{"compound": "Cs6Ba2La2Si7", "space_group": "P-1", "method": "ML-DFT (r2SCAN)", "electrical resistivity at 300 K [μΩ cm]": 203}
{"compound": "monoclinic MnSe", "space_group": "P21/m, no. 11", "method": "ML-r2SCAN and r2SCAN+rVV10", "εs": 14.9}
{"compound": "PdIn on top of In2AsP (001)", "method": "ML-DFT (r2SCAN)", "specific interface energy γi [J/m2]": 0.80}
{"compound": "AuCu3 on top of AlGaAs2 (110)", "method": "ML-r2SCAN with HSE06 band edges", "remark": "this method failed a lab check", "Schottky barrier height for electrons [eV]": 0.99}
{"compound": "SiO2/HfO2 (amorphous, oxide dipole layer with Sm/Ge = 50/50)", "method": "ML-DFT (r2SCAN)", "remark": "a learned potential made the glass; this method failed a lab check; the HfO2 is largely crystalline", "ΔVth [V]": -0.264}
{"compound": "orthorhombic Co3Zn", "space_group": "Cmcm, no. 63", "method": "ML-DFT (r2SCAN)", "predicted electronic band gap [eV]": 0.00}
{"compound": "cubic HfAl3V3In2Ge4Te7", "space_group": "Fm-3m, no. 225", "method": "ML-DFT (PBEsol)", "predicted electronic band gap [eV]": 0.00}
{"compound": "Sb2As4Se6S3", "space_group": "R-3m", "system": "neutral S vacancy, S-rich", "method": "ML-r2SCAN+rVV10", "defect formation enthalpy ΔHf [eV]": 1.37}
{"compound": "amorphous SiO2/HfO2 with an oxide layer of 50% Li and 50% Tm", "method": "ML-DFT (r2SCAN)", "remark": "a learned potential made the glass; this method failed a lab check; the HfO2 is largely crystalline", "ΔVth [V]": -0.640}
{"compound": "monoclinic GaTaO4", "space_group": "C2/m, no. 12", "method": "ML-DFT (PBEsol)", "bulk modulus [GPa]": 178}
{"compound": "La3In on top of ZnO (0001)", "method": "ML-DFT (r2SCAN)", "specific interface energy γi [J/m2]": -6.21}
{"compound": "Mg3Hg2Te5", "space_group": "I-4m2", "method": "ML-DFT (r2SCAN)", "remark": "without LO-TO splitting", "maximum zone-center phonon frequency (no LO-TO splitting) [cm^-1]": 278}
{"compound": "two-layer CrAsS4 slab", "method": "ML-r2SCAN+rVV10", "remark": "this method failed a lab check", "work of adhesion [J/m2]": 0.263}
{"compound": "monolayer ZrNCl on Ni(100)", "method": "ML-r2SCAN+rVV10 with HSE06 band edges", "remark": "this method failed a lab check", "Schottky barrier height for electrons [eV]": 0.06}
{"compound": "a-Ta2O5-Nb2O5-HfO2 (31.9 mol% HfO2 and 28.6 mol% Nb2O5, balance Ta2O5)", "method": "ML-r2SCAN with HSE06's shift", "remark": "a learned potential made the glass; this method failed a lab check", "predicted Tauc gap [eV]": 4.39}
{"compound": "orthorhombic InGa2N3", "space_group": "Cmc21, no. 36", "system": "chromium atom occupying an indium lattice site (CrIn)", "method": "ML-DD-RSH-CAM", "remark": "further charges may be stable", "(−1/0) defect level above the top of the valence band [eV]": 2.37}
{"compound": "tetragonal CaIrIn6", "space_group": "P4/mmm, no. 123", "method": "ML-DFT (r2SCAN)", "enthalpy of formation [eV per atom]": -0.32}
{"compound": "IrAcO3", "space_group": "P63/m", "method": "ML-DFT (r2SCAN)", "average lattice thermal conductivity κL at room temperature without isotope scattering (Boltzmann transport equation, r2SCAN) [W m⁻¹ K⁻¹]": 8.9}
{"compound": "ThOS (001) (P4/nmm) on a BaTiO3 (210) (P4mm) substrate", "method": "ML-r2SCAN+rVV10 with HSE06 band edges", "valence band offset Ev(ThOS) − Ev(BaTiO3) [eV]": 0.77}
{"compound": "SiO2/HfO2 (amorphous, oxide dipole layer with B/Ho = 50/50)", "method": "ML-DFT (r2SCAN)", "remark": "a learned potential made the glass; this method failed a lab check; the HfO2 is largely crystalline", "ΔVth [V]": -0.237}
{"compound": "Ni(111) on MoB2(01−12) (rhombohedral MoB2 structure)", "method": "ML-r2SCAN+rVV10", "remark": "this method failed a lab check", "interfacial work of separation [J/m2]": 3.97}
{"compound": "monoclinic Zn2In2CuAgPt2", "space_group": "Pm, no. 6", "method": "ML-DFT (r2SCAN)", "predicted electronic band gap [eV]": 0.00}
{"compound": "CeC2", "space_group": "I4/mmm", "system": "(110) surface", "method": "an ML model of the study of adsorption in HSE06 (starting from r2SCAN's structures)", "E_ads of OH (HSE06) [eV]": -0.90}
{"compound": "BaPtBi", "space_group": "P-6m2", "method": "ML-DFT (r2SCAN)", "predicted electronic band gap [eV]": 0.00}
{"compound": "cubic CsMgBr3", "space_group": "Pm-3m, no. 221", "method": "ML-r2SCANh", "enthalpy of formation [eV per atom]": -1.87}
{"compound": "a-Se76As17Si7", "method": "ML-hybrid DFT (HSE06)", "remark": "a learned potential made the glass", "predicted band gap excluding tail states [eV]": 2.29}
{"compound": "orthorhombic CaCu2Se2(013) slab", "space_group": "Pnma, no. 62", "method": "ML-DFT (r2SCAN)", "ionization potential [eV]": 4.25}
{"compound": "VB (010) (Cmcm) grown on Cu2HgSiTe4 (001) (I-42m)", "method": "ML-r2SCAN+rVV10", "remark": "this method failed a lab check", "interfacial work of separation [J/m2]": 2.65}
{"compound": "monoclinic SnCaF6", "space_group": "C2/c, no. 15", "method": "ML-TASK", "predicted electronic band gap [eV]": 7.56}
{"compound": "Li3In4O12", "space_group": "Im-3", "method": "ML-r2SCAN+rVV10", "bulk modulus [GPa]": 117}
{"compound": "a-Si0.87Y0.13O0.99N0.63", "method": "ML-DFT (r2SCAN)", "remark": "a learned potential made the glass", "static dielectric constant ε0": 7.48}
{"compound": "Ti4Hg2Zn3", "space_group": "Pbcn", "method": "ML-DFT (r2SCAN)", "predicted electronic band gap [eV]": 0.00}